Estimated by a model fitted to DFT

According to surrogate DFT-HSE06, a vacancy–C defect pair (V_O–C_i) in monoclinic gallium(III) oxide (remark: shallow levels aren't counted) has a transition level above valence band (+4/+3) of 1.67 eV. At the ML-DFT-HSE06 level, interstitial F next to interstitial N in wurtzite GaN in P63mc (remark: shallow levels aren't counted) shows a transition level above valence band (-1/-2) of 3.03 eV. According to ML-DFT-HSE06, Hf on Al's site next to Sn on Al's site in wurtzite AlN in P63mc (remark: shallow levels aren't counted) has a transition level above valence band (-1/-2) of 5.39 eV. According to ML-predicted DFT-HSE06, a C–Co defect pair (C_O–Co_i) in ferroelectric orthorhombic hafnia (remark: shallow levels aren't counted) has a transition level above valence band (+7/+5) of 2.01 eV. According to ML-DFT-HSE06, a F–Y defect pair (FO–YSi) in disilicon dinitride oxide in Cmc2_1 (remark: shallow levels aren't counted) has a transition level above valence band (0/-2) of 4.83 eV. At the ML-estimated DFT-HSE06 level, a Cr–Cu defect pair (Cr_i–Cu_i) in alpha-quartz silica in P3_221 (remark: shallow levels aren't counted) shows a transition level above valence band (+4/+3) of 0.48 eV. According to estimated DFT-HSE06, an In–Ni defect pair (InC–NiSi) in 4H-silicon carbide (remark: shallow levels aren't counted) has a transition level above valence band (+2/+1) of 0.21 eV. According to ML-predicted DFT-HSE06, a Li–Ni defect pair (Li_i–Ni_i) in diamond (carbon) (remark: shallow levels aren't counted) has a transition level above valence band (+2/+1) of 0.75 eV. At the ML-estimated DFT-HSE06 level, a defect pair of a zinc atom occupying a boron lattice site and a zinc atom occupying a boron lattice site in c-boron nitride (remark: shallow levels aren't counted) shows a transition level above valence band (0/-1) of 1.05 eV. At the surrogate DFT-HSE06 level, a Fe–Fe defect pair (Fe_i–Fe_i) in θ-aluminum oxide in C2/m (remark: shallow levels aren't counted) shows a transition level above valence band (+4/+3) of 1.28 eV. At the surrogate DFT-HSE06 level, a Ba–N defect pair (Ba_Si–N_i) in β-silicon nitride in P6_3/m (remark: shallow levels aren't counted) shows a transition level above valence band (+1/0) of 1.37 eV. At the ML-estimated DFT-HSE06 level, W on Sr's site next to interstitial H in tetragonal SrTiO3 in I4/mcm (remark: shallow levels aren't counted) shows a transition level above valence band (+3/+2) of 2.94 eV.